ML estimates for known or invented materials (not simulated directly):

Compound; Symmetry; Method; Predicted band gap [eV]
BiSnTe₂F; P4/nmm, No. 129; ML-r2SCAN+rVV10; 0.30